These calculated values have been blurred a little, so none is exact

formula, symmetry, case, functional, remark, result
4H-SiC, -, substitutional F on the C sublattice beside C replacing a Si atom, approximate HSE06, -, fixed-charge binding energy for C_Si(0) + F_C(+1) → C_Si–F_C(+1) 1.29 eV
bixbyite Y2O3, -, nearest-neighbor pair of Ge replacing an Y atom and F in place of one O atom, approximate HSE06, -, complex binding energy with E_F at the host's own trapped hole's level 0.36 eV
monoclinic HfO2, P21/c, nearest-neighbour configuration of Ti substituting for Hf and an interstitial N atom, approximate HSE06, Ti_Hf–N_i(-3) can rearrange into a lower defect; Ti_Hf–N_i can rearrange into a lower defect; N_i(-3) can rearrange into a lower defect; the host may rearrange around N_i(-3); N_i can rearrange into a lower defect, association energy for Ti_Hf(0) + N_i(-3) → Ti_Hf–N_i(-3) 1.1 eV
diamond-cubic Ge, Fd-3m, As_Ge-N_Ge complex, approximate HSE06, -, charge-conserving binding energy for As_Ge(+1) + N_Ge(-1) → As_Ge–N_Ge(0) 0.72 eV